Predictions of a model fitted to DFT for materials that may not exist (not first-principles results).

With ML-r²SCAN, we obtain for the (100) surface plane of AuPd13Ga5Mn2Cl (Cmmm) an E_surf of 0.86 J/m².
With ML-r²SCAN, we obtain for the (112) surface of Sr2MgAg4Ga3 (P-4m2) an E_surf of 0.77 J/m².
Calculations on the (111) surface of Ba2Sn3Sb (Fmmm) with ML-r²SCAN yield an E_surf of 0.33 J/m².
With ML-r²SCAN, we obtain for the (010) surface plane of In2Al4Ba9N12 (P2_12_12_1) an E_surf of 0.76 J/m².